Approximate values from a learned model (not first-principles results).

crystal	symmetry	case	functional	result
YCu3AlTc3O12	R-3	-	ML-HSE06	electronic dielectric constant 7.08
BeGaSbTe	R3m	at 300 K	ML-r2SCAN+rVV10	isotopically pure κ_ph 40 W/m-K
Hf2Br4	P21/c	(101) surface	ML-r2SCAN+rVV10	surface energy γ 0.21 J/m^2
Al5Cu3Ag2Se10	R32	(12-32) surface, from the bulk band edges	ML-HSE06	ionisation energy 5.90 eV
ZnAl2P2S	P1	-	ML-r2SCAN	m_h 0.73 m_0
Ni9Ir2Zn	P-3m1	-	ML-r2SCAN	estimated VBM–CBM gap 0.00 eV
C13H17Cl2NO	P2_1	Cl–C antisite pair, charge: 0	ML-r2SCAN	energy required to interchange two atoms on nearby lattice sites 2.57 eV
Ba2MnCa2As2O2	I4/mmm	(105) surface	ML-r2SCAN	ionisation energy 2.33 eV